# Machine-learning estimates for known or invented materials (not simulated directly)

(2 1 0) δ1-LiZnPO4 surface by ML-DFT-r2SCAN -> ionization potential 7.05 eV
Na2Mg3S6 (space group C2), (001) surface by ML-r2SCAN+rVV10 -> ionization potential 3.65 eV
(1 0 0) SrBa2AlN3 surface (space group No. 14) by ML-DFT-r2SCAN -> ionization potential 1.56 eV
(0 1 1) K3AsTeS3 surface (space group No. 62) by ML-DFT-r2SCAN -> ionization potential 4.82 eV
(0 1 0) Sr2PaN3 surface (space group No. 63) by ML-DFT-r2SCAN -> ionization potential 2.40 eV
(1 0 1) Sr3BeRu2O9 surface (space group No. 14) by ML-DFT-r2SCAN -> ionization potential 4.43 eV
(0 0 1) BaSe2O5 surface (space group No. 60) by ML-DFT-r2SCAN -> ionization potential 6.05 eV
KGa11O17 (space group P63/mmc), (0001) surface by ML-r2SCAN+rVV10 -> ionization potential 5.59 eV